* amorphous BiBSe (atomic ratio Bi:B:Se = 23:46:31): ML-r2SCAN+rVV10 (remark: a learned potential made the glass) dens. 5.7 g/cm³
* Sn7GeP16O48 (P-1): ML-DFT (r2SCAN) ΔE$_f$ -2.1 eV atom⁻¹
* YOF(0001) (rhombohedral oxyfluoride structure) with a CuPd(110) overlayer: ML-r2SCAN+rVV10 (remark: this method failed a lab check) work of interfacial separation per unit area 0.6 J/m2
* CaRuPdSi2 (I-4m2): ML-DFT (r2SCAN) shear modulus μ 79 GPa
* LaGaO$_3$(100) (orthorhombic perovskite structure) with a Fe(110) overlayer: ML-r2SCAN+rVV10 (remark: this method failed a lab check) work of interfacial separation per unit area 2.0 J/m2
* Re on c-BN(110): ML-r2SCAN with HSE06 band edges (remark: this method failed a lab check) n-type SBH 3.1 eV
* Hf4ZnAl (C2/m): ML-DFT (r2SCAN) bulk elastic modulus 116 GPa
* amorphous Al$_{27.6}$Mg$_{9.9}$Si$_{3.7}$O$_{58.8}$: ML-hybrid DFT (HSE06) (remark: a learned potential made the glass) estimated E$_{gap}$ (incl. tail states) 5.0 eV
* LaBa$_2$SbO$_6$ (R$\bar{3}$): ML-DFT (r2SCAN) optical dielectric constant 4.0
* TiSc$_2$CoO$_6$ (R3): ML-r2SCAN+U bulk elastic modulus 185 GPa
* Ba2Ca2In2Pd3O13 (C2/m): ML-r2SCAN+rVV10 bulk elastic modulus 121 GPa
* Ni4GaMg3 (C2/m): ML-DFT (r2SCAN) ΔE$_f$ -0.2 eV atom⁻¹
* bromine in molybdenum at 800 K: ML-DFT (r2SCAN) grain boundary segregation free energy -1.7 eV
* Sn$_2$RaO$_3$ (Pcca), neutral Ra monovacancy (V$_\text{Ra}$), radium chemical potential at its upper limit: ML-r2SCAN+rVV10 energy of formation 7.3 eV
* HfO$_2$/crystalline MoNb interface, with 4.5 interfacial O atoms per nm²: ML-DFT (r2SCAN) (remark: a learned potential made the glass) unrelaxed work of adhesion 2.9 J/m2
* Y$_2$GeO$_5$(20$\bar{1}$) (C2/c)/TaIrTe$_4$(001) (Pmn2$_1$): ML-r2SCAN+rVV10 (remark: this method failed a lab check) interface separation energy 0.3 J/m2
* Na$_3$InB$_2$O$_6$ (C2/c): ML-hybrid DFT (HSE06) estimated band gap 4.7 eV
* Ga$_3$Sr$_3$N$_5$ (P$\bar{1}$): ML-r2SCAN+rVV10 hole eff. mass 1.6 m_e
* GaAs(110) (F$\bar{4}$3m) deposited on KHoS$_2$(10$\bar{1}$4) (R$\bar{3}$m): ML-r2SCAN+rVV10 with HSE06 band edges (remark: 4f levels left out) valence-band edge of the film above that of the substrate 1.4 eV
* MgGeSb2 (I-42d), Sn on Ge's site: ML-hybrid DFT (HSE06) (remark: further charges may be stable) (-/0) defect level above the top of the valence band 1.2 eV
* SrF$_2$(111) (fluorite structure) with a Re(0001) overlayer: ML-r2SCAN+rVV10 with HSE06 band edges n-type SBH 3.4 eV
* (110)-oriented Nd4CuTe3 surface (Pm-3m, no. 221): an ML model of the study of adsorption in HSE06 (starting from r2SCAN+rVV10's structures) HSE06 adsorption energy of CO -1.5 eV
* HgGa2S4 (I-4), (102) surface: ML-r2SCAN+rVV10 surface energy per unit area 0.6 J/m2
* V3SbAs3Pd9Se2 (P1): ML-DFT (r2SCAN) bulk elastic modulus 114 GPa